{"formula": "tetragonal CaO2", "sg": "I4/mmm, No. 139", "xc": "ML-DD-RSH-CAM with spin-orbit coupling", "estimated E_gap [eV]": 7.37}